Estimated by a model fitted to DFT

Compound  Case  Functional  Binding energy of the +2 complex [eV]
monoclinic HfO2  Se on O's site next to Sr on Hf's site  ML-estimated HSE06  3.04